Surrogate-model predictions

| compound | case | method | result |
|---|---|---|---|
| α-quartz silicon dioxide | C(O)-N(i) complex | surrogate HSE06 | binding energy of the complex (positive if bound) for C(O) (q = 0) + N(i) (q = -1) ⇌ (C(O)–N(i)) (q = -1) 1.98 eV |
| sinoite (disilicon dinitride oxide) | P(O)-Mn(i) complex | estimated HSE06 | binding energy of the complex (positive if bound) for P(O) (q = -1) + Mn(i) (q = +1) ⇌ (P(O)–Mn(i)) (q = 0) 1.7 eV |